Learned estimates of DFT results for possibly hypothetical materials.

With ML-r2SCAN with hybrid band edges, we obtain for the a-Ti0.6Hf0.4O2/Ga2AsP insulator-semiconductor interface (remark: a learned potential made the glass; this method failed a lab check) a conduction band offset (barrier for electrons) of 0.53 eV.
Calculations on Cr(110) on ZnO(10−10) (wurtzite structure) with ML-r2SCAN+rVV10 with HSE06 band edges yield an electron barrier height of -0.25 eV.
With ML-r2SCAN+rVV10 with HSE06 band edges, we obtain for a Ta (110) contact to InS (100) (remark: this method failed a lab check) an electron barrier height of 0.24 eV.
Calculations on As_i diffusion in As2 Fe3 Ti2 (space group R3m, no. 160) (path: the easiest) with ML-HSE06 on a learned potential's paths yield a migration barrier E_m of 1.06 eV.
With ML-r2SCAN+rVV10, we obtain for Ca3 Ga4 Pb1 Se10 (space group P4/mmm, no. 123) (at 300 K) a monoisotopic lattice thermal conductivity of 0.85 W/mK.
Calculations on Te31 Zr16 (space group P3m1, no. 156) with ML-r2SCAN yield an estimated energy gap of 0.00 eV.
Calculations on Ca1 Cl1 F1 (space group P4/nmm, no. 129) with ML-r2SCAN (remark: without LO-TO splitting) yield a top zone-centre optical mode of 359 cm⁻¹.
With ML-r2SCAN+rVV10, we obtain for amorphous Si0.7Al0.3Ox (remark: a learned potential made the glass) an E of 77 GPa.
With ML-r2SCAN+rVV10 with HSE06 band edges, we obtain for an Au (111)/orthorhombic perovskite-type CaSnO3 (001) stack an electron barrier height of 1.32 eV.
Calculations on C2 Sc1 Ta1 (space group R-3m, no. 166) with ML-r2SCAN, quasi-harmonic to first order yield a r2SCAN-calculated average linear thermal expansivity at T = 300 K of 6.2 ×10⁻⁶ K⁻¹.
Calculations on a substitutional vanadium impurity at the Sn site in orthorhombic MgSnN2 with ML-r2SCAN with HSE06 band edges (remark: further charges may be stable) yield an acceptor ionization energy (0/−) of 2.64 eV.
Calculations on an Ag (111)/M′-fergusonite-type YTaO4 (−111) stack with ML-r2SCAN+rVV10 with HSE06 band edges yield an electron barrier height of 1.72 eV.
Calculations on amorphous Al–P–Te–Se (27 at.% Al, 11 at.% P, 51 at.% Te and 11 at.% Se) with ML-r2SCAN with HSE06's shift (remark: a learned potential made the glass; this method failed a lab check) yield an estimated E_g (Tauc) of 1.10 eV.
Calculations on NaCl-type TbN with ML-r2SCAN+rVV10 yield an incompressibility of 174 GPa.
With ML-r2SCAN with HSE06 band edges, we obtain for the diamond (001)–Ru interface (remark: this method failed a lab check) an electron barrier height of 4.39 eV.
Calculations on the In3V/a-Al2O3 interface with ML-r2SCAN (remark: a learned potential made the glass; this method failed a lab check) yield an effective work function of the metal on the dielectric of 4.05 eV.